A fitted model's guesses for possibly hypothetical materials (not simulated directly)

formula, space group, system, method, remark, result
"amorphous cobalt-tantalum-boron (54 at.% Co, 27 at.% Ta and 19 at.% B)", -, -, ML-r²SCAN, a learned potential made the glass, energy of formation ΔEf -0.09 eV atom⁻¹
Al₀.₅Ga₀.₅As₀.₁₂₅P₀.₈₇₅/GaAs₁₋ₓSbₓ (x = 0.0625) on InP(001), -, -, ML-HSE06 with spin–orbit coupling, this method failed a lab check, barrier height for electrons going from the first layer to the second layer -0.22 eV
I4/mmm In(101) on I4/mmm K2HgO2(101), -, -, ML-r²SCAN+rVV10 with HSE06 band edges, this method failed a lab check, electron injection barrier 0.58 eV
W alloyed with Ga (T = 650 K), -, -, ML-r²SCAN, -, grain boundary segregation free energy -1.00 eV
MnVO₅, Pnma, "neutral vanadium vacancy, V-rich", ML-r²SCAN+U, -, ΔEf 11.01 eV
La₂RhIn₃, Cmmm, -, ML-r²SCAN, -, K0 65 GPa
amorphous Hf-Zr-Sc-O (cation ratio Hf:Zr:Sc = 51:36:13), -, -, ML-r²SCAN+rVV10, a learned potential made the glass, tensile modulus 144 GPa
amorphous B80H20 at 2.268 g/cm³, -, -, ML-r²SCAN+rVV10, a learned potential made the glass, tensile modulus 323 GPa
amorphous Hf₂₄.₃La₁₂.₆Si₅O₁₉.₂N₃₈.₉, -, -, ML-r²SCAN, a learned potential made the glass, static dielectric constant ε0 24.0
Co (0001)/Ta₂O₅ (110) (B-type pentoxide structure), -, -, ML-r²SCAN+rVV10, this method failed a lab check, work of separation (WoS) 1.30 J m-2
Ga (010)/LiYF₄ (112) (scheelite structure), -, -, ML-r²SCAN+rVV10 with HSE06 band edges, -, electron injection barrier 4.12 eV
hexagonal GaN (0001)A contacted by TaN (101̄1) [P6̄2m], -, -, ML-r²SCAN+rVV10 with HSE06 band edges, this method failed a lab check, electron injection barrier 1.06 eV